ML-r²SCAN predicts that a dilute Ga solute in hexagonal Zr (zirconium) in P63/mmc has a solution energy E_sol (elemental solute reference) of -0.88 eV.
ML-r²SCAN predicts that a dilute Pd solute in cubic W (tungsten) in Pm-3n has a solution energy E_sol (elemental solute reference) of 0.66 eV.